{"compound": "GaAs/Cd0.5Zn0.5Se heterojunction, (001) orientation, at the in-plane lattice constant of ZnTe", "method": "ML-HSE06 with spin–orbit coupling", "remark": "this method failed a lab check", "electron barrier from the first layer into the second [eV]": 0.2}
{"compound": "GaSb0.5As0.5/In0.1875Al0.75Ga0.0625As0.8125Sb0.1875 heterojunction, (001) orientation, at the in-plane lattice constant of InP", "method": "ML-HSE06 with spin–orbit coupling", "remark": "this method failed a lab check", "electron barrier from the first layer into the second [eV]": 0.4}
{"compound": "GaSb0.625As0.375/InP heterojunction, (001) orientation, at the in-plane lattice constant of In0.375Al0.625As", "method": "ML-HSE06 with spin–orbit coupling", "remark": "this method failed a lab check", "electron barrier from the first layer into the second [eV]": -0.3}
{"compound": "In0.5Ga0.5P/In0.3125Ga0.6875As0.9375P0.0625 on Al0.8125Ga0.1875As(001)", "method": "ML-HSE06 with spin–orbit coupling", "remark": "this method failed a lab check", "electron barrier from the first layer into the second [eV]": -0.4}
{"compound": "In0.125Ga0.875As0.125Sb0.875/In0.25Al0.25Ga0.5Sb heterojunction, (001) orientation, at the in-plane lattice constant of InP", "method": "ML-HSE06 with spin–orbit coupling", "remark": "this method failed a lab check", "electron barrier from the first layer into the second [eV]": 0.1}
{"compound": "In0.5Ga0.5As/In0.75Al0.25As0.5P0.5 on InP(001)", "method": "ML-HSE06 with spin–orbit coupling", "remark": "this method failed a lab check", "electron barrier from the first layer into the second [eV]": 0.4}
{"compound": "Ga0.9375In0.0625P/Al0.75In0.25P heterojunction, (001) orientation, at the in-plane lattice constant of GaP", "method": "ML-HSE06 with spin–orbit coupling", "remark": "this method failed a lab check", "electron barrier from the first layer into the second [eV]": -0.5}
{"compound": "In0.3125Al0.3125Ga0.375N/In0.0625Ga0.9375N on GaN(0001)", "method": "ML-HSE06 with spin–orbit coupling", "remark": "this method failed a lab check", "electron barrier from the first layer into the second [eV]": 0.3}
{"compound": "Ge0.21875Si0.78125/GaSb0.5As0.5 heterojunction, (001) orientation, at the in-plane lattice constant of Si0.5Ge0.5", "method": "ML-HSE06 with spin–orbit coupling", "remark": "this method failed a lab check", "electron barrier from the first layer into the second [eV]": 0.5}
{"compound": "AlP0.875As0.125/Ga0.6875Al0.3125P heterojunction, (001) orientation, at the in-plane lattice constant of GaAs", "method": "ML-HSE06 with spin–orbit coupling", "remark": "this method failed a lab check", "electron barrier from the first layer into the second [eV]": 0.2}
{"compound": "In0.5Ga0.5As0.9375P0.0625/Al0.1875In0.8125P heterojunction, (001) orientation, at the in-plane lattice constant of GaAs", "method": "ML-HSE06 with spin–orbit coupling", "remark": "this method failed a lab check", "electron barrier from the first layer into the second [eV]": 0.4}
{"compound": "Si0.25Ge0.75/Si0.5Ge0.5 on Si(001)", "method": "ML-HSE06 with spin–orbit coupling", "remark": "this method failed a lab check", "electron barrier from the first layer into the second [eV]": -0.1}
{"compound": "Ga0.625Al0.375N/Mg0.375Cd0.25Zn0.375O heterojunction, (0001) orientation, at the in-plane lattice constant of In0.3125Al0.6875N", "method": "ML-HSE06 with spin–orbit coupling", "remark": "this method failed a lab check", "electron barrier from the first layer into the second [eV]": -0.8}
{"compound": "In0.3125Al0.5625Ga0.125P/GaAs heterojunction, (001) orientation, at the in-plane lattice constant of GaAs", "method": "ML-HSE06 with spin–orbit coupling", "remark": "this method failed a lab check", "electron barrier from the first layer into the second [eV]": 0.0}
{"compound": "Ga0.125Al0.875N/Zn0.8125Cd0.1875O heterojunction, (10−10) orientation, at the in-plane lattice constant of HgO", "method": "ML-HSE06 with spin–orbit coupling", "remark": "this method failed a lab check", "electron barrier from the first layer into the second [eV]": -1.4}
{"compound": "Ge0.3125Si0.6875/Ge0.78125Si0.21875 heterojunction, (001) orientation, at the in-plane lattice constant of Si0.75Ge0.25", "method": "ML-HSE06 with spin–orbit coupling", "remark": "this method failed a lab check", "electron barrier from the first layer into the second [eV]": 0.2}
{"compound": "In0.5625Ga0.4375As/AlAs on GaAs(110)", "method": "ML-HSE06 with spin–orbit coupling", "remark": "this method failed a lab check", "electron barrier from the first layer into the second [eV]": 0.4}
{"compound": "AlAs0.5Sb0.5/In0.3125Al0.6875As on GaSb(001)", "method": "ML-HSE06 with spin–orbit coupling", "remark": "this method failed a lab check", "electron barrier from the first layer into the second [eV]": -0.2}
{"compound": "Ga0.875Al0.125Sb/Al0.1875In0.8125As heterojunction, (110) orientation, at the in-plane lattice constant of InP", "method": "ML-HSE06 with spin–orbit coupling", "remark": "this method failed a lab check", "electron barrier from the first layer into the second [eV]": -0.6}
{"compound": "Ga0.75In0.25As/In0.1875Al0.8125As0.625Sb0.375 heterojunction, (001) orientation, at the in-plane lattice constant of In0.25Ga0.75As", "method": "ML-HSE06 with spin–orbit coupling", "remark": "this method failed a lab check", "electron barrier from the first layer into the second [eV]": 0.6}
{"compound": "InP0.5625As0.4375/Cd0.375Hg0.625S0.4375Se0.5625 heterojunction, (110) orientation, at the in-plane lattice constant of GaSb", "method": "ML-HSE06 with spin–orbit coupling", "remark": "this method failed a lab check", "electron barrier from the first layer into the second [eV]": -0.4}
{"compound": "Cd0.9375Zn0.0625Te/Mg0.875Cd0.125Te heterojunction, (110) orientation, at the in-plane lattice constant of CdTe", "method": "ML-HSE06 with spin–orbit coupling", "remark": "this method failed a lab check", "electron barrier from the first layer into the second [eV]": 0.8}
{"compound": "In0.0625Al0.125Ga0.8125N/Al0.75In0.25N heterojunction, (0001) orientation, at the in-plane lattice constant of GaN", "method": "ML-HSE06 with spin–orbit coupling", "remark": "this method failed a lab check", "electron barrier from the first layer into the second [eV]": 0.1}
{"compound": "GaAs/Al0.9375In0.0625P heterojunction, (001) orientation, at the in-plane lattice constant of Al0.5Ga0.5As", "method": "ML-HSE06 with spin–orbit coupling", "remark": "this method failed a lab check", "electron barrier from the first layer into the second [eV]": -0.3}